ML estimates for possibly hypothetical materials

At the ML-r2SCAN+rVV10 level, the antimony (0001)–cobalt monosilicide (110) interface (remark: this method failed a lab check) shows a work of separation of 0.94 J/m².
According to ML-r2SCAN+rVV10, orthorhombic AgCu6STe10Zn2 in Cmcm has a shear modulus of 15.5 GPa.
At the ML-r2SCAN with HSE06 band edges level, β-Ga2O3 (100) with a Ta2AlC overlayer (remark: this method failed a lab check) shows an electron barrier of 0.10 eV.
At the ML-HSE06, on the structure from r2SCAN+U level, rhombohedral CdNi2O6Se in R3 shows an electronic permittivity in HSE06 of 4.39.
According to ML-DFT-PBEsol, the (101) surface plane of monoclinic Se2Te2Tm3 in C2/m has a surface energy of 0.49 J/m2.
At the ML-r2SCAN+rVV10 level, CuAu(101) on ZrO2(001) (baddeleyite structure) (remark: this method failed a lab check) shows a work of separation of 0.96 J/m².
At the ML-r2SCAN with HSE06's shift level, amorphous S17Nb15Ga27Te41 (remark: a learned potential made the glass; this method failed a lab check) shows an estimated Tauc gap of 1.09 eV.
At the ML-DFT-r2SCAN level, the largely disordered cadmium–hafnium oxide interface (remark: a learned potential made the glass) shows a unrelaxed work of separation of 0.52 J/m².
At the ML-r2SCAN+rVV10 with HSE06 band edges level, Pt3Sn(111) on ZnWO4(010) (wolframite structure) shows an electron barrier of 0.99 eV.
At the ML-DFT-r2SCAN level, a-Co51Fe25Ta12Zr12 (remark: a learned potential made the glass; the modulus is about 15% above a fully relaxed glass's) shows a Young's modulus of 143 GPa.
At the ML-r2SCAN with HSE06 band edges level, interstitial Er in ErCuS2 in Pnma (in the growth that favours it most) (remark: further charges may be stable) shows a formation energy with Fermi level in mid gap of 3.59 eV.
According to ML-r2SCAN+rVV10 with HSE06 band edges, Se vacancy in Cu3In3Se2S4 in Cmce (in the growth that favours it most) (remark: further charges may be stable) has a formation energy with Fermi level in mid gap of 1.29 eV.
According to ML-DFT-r2SCAN, KRb2Sb3F18 in P21 has an electron effective mass of 1.01 m_e.
According to an ML model of a learned potential, melt-quenched amorphous As9Ge58Sb14Te19 has a density of 5.27 g/cm³.
According to ML-r2SCAN+rVV10, tetragonal copper indium sulfide (110) covered by fcc palladium (110) (remark: this method failed a lab check) has a work of separation of 2.24 J/m².
According to ML-DFT-r2SCAN, orthorhombic InN4Sc2Tm in Pnma has a shear modulus of 109 GPa.
According to ML-DFT-r2SCAN, elpasolite CrCs2F6K has a static dielectric constant of 6.32.
At the ML-r2SCAN+rVV10 with HSE06 band edges level, Sr on Zn's site in Zn4TeSe3 in P-43m (remark: further charges may be stable) shows a transition level above valence band (0/-1) of 2.54 eV.
At the ML-DFT-r2SCAN level, Sn3Os on amorphous ZrO2 (remark: a learned potential made the glass; this method failed a lab check) shows an effective work function of 4.26 eV.
According to an ML model of the study of a defect (r2SCAN, against HSE06's band edges, with one trapped carrier's self-interaction removed), a Ti substitutional on Al (Ti_Al) in monoclinic ordered Ga0.75Al0.25N in Cm (remark: further charges may be stable) has a defect's formation energy in mid-gap, under the growth that favours it of 0.45 eV.
At the ML-DFT-HSE06 level, Rh on Ge's site in GeS2 in P63mc (remark: further charges may be stable) shows a transition level above valence band (0/-1) of 0.90 eV.
At the ML-r2SCAN+rVV10 level, Fm-3m Au(100) on Cmce KO(111), fit 3 (remark: this method failed a lab check) shows a work of separation of 0.54 J/m².
At the ML-r2SCAN+rVV10 with HSE06 band edges level, a rutile ruthenium dioxide (100) contact to indium monoselenide (0001) (P6_3/mmc) (remark: this method failed a lab check) shows an electron barrier of 0.83 eV.
According to ML-DFT-r2SCAN, a neutral Tl vacancy in TlScMo2O8 in P2/c (Tl-rich) has a formation energy of 2.98 eV.